Surrogate-model predictions

crystal	method	remark	work of separation [J/m^2]
In(101) on N-ended Ta2N(11−21) (ε-Fe2N structure)	surrogate r2SCAN+rVV10	this method has passed no lab check, and failed one on pairs that react	1.14
Pnma PtGe(001) on Fm-3m ScAs(100)	surrogate r2SCAN+rVV10	-	1.28
cubic TiIr$_{3}$ (110) on tetragonal NiF$_{2}$ (110)	surrogate r2SCAN+rVV10	this method failed a lab check: work of separation	1.36
hexagonal Pd$_{2}$Si (10-10) on cubic CdTe (110)	surrogate r2SCAN+rVV10	this method failed a lab check: work of separation	1.21